Estimated by a model fitted to DFT

We ran ML-estimated r2SCAN+rVV10 on tetragonal AgAlS2(103) with a hexagonal perovskite Ba5Nb4O15(0001) overlayer and found that its work of separation (WoS) is 0.6 J m-2.
We ran ML-estimated r2SCAN+rVV10 on orthorhombic CaZrO3(010) with a cubic Co2MnSi(110) overlayer (remark: this method failed a lab check: work of separation) and found that its work of separation (WoS) is 1.4 J m-2.
We ran ML-estimated r2SCAN+rVV10 on orthorhombic Zr2Se(110) with a bcc Na(110) overlayer and found that its work of separation (WoS) is 1 J m-2.
When cubic TiCoSb(110) with a tetragonal V3B2(110) overlayer is calculated with ML-estimated r2SCAN+rVV10 (remark: this method failed a lab check: work of separation), the work of separation (WoS) is 4.3 J m-2.
When orthorhombic Li2PdO2(011) with a cuprite Cu2O(111) overlayer is calculated with ML-estimated r2SCAN+rVV10, the work of separation (WoS) is 1.2 J m-2.
When α-Ga(111) with a B2 HoMg(110) overlayer is calculated with ML-estimated r2SCAN+rVV10, the work of separation (WoS) is 2.4 J m-2.
We ran ML-estimated r2SCAN+rVV10 on hexagonal Cr2AlC(0001) with a cubic PrB6(111) overlayer and found that its work of separation (WoS) is 4.2 J m-2.
When hexagonal Sc5Si3(10-10) with an anti-ThCr2Si2-type Gd2BiO2(001) overlayer is calculated with ML-estimated r2SCAN+rVV10, the work of separation (WoS) is 2.3 J m-2.
We ran ML-estimated r2SCAN+rVV10 on cubic Ge(110) with a fcc Au(110) overlayer (remark: this method failed a lab check: work of separation) and found that its work of separation (WoS) is 2 J m-2.
When cubic MgS(100) with a tetragonal TiAl(110) overlayer is calculated with ML-estimated r2SCAN+rVV10 (remark: this method failed a lab check: work of separation), the work of separation (WoS) is 0.8 J m-2.
We ran ML-estimated r2SCAN+rVV10 on cubic Yb(111) with a monoclinic Pd5B2(100) overlayer and found that its work of separation (WoS) is 3.1 J m-2.
When P6/mmm NbB2(10-11) on Pm-3m TbZn(110) is calculated with ML-estimated r2SCAN+rVV10, the work of separation (WoS) is 2.9 J m-2.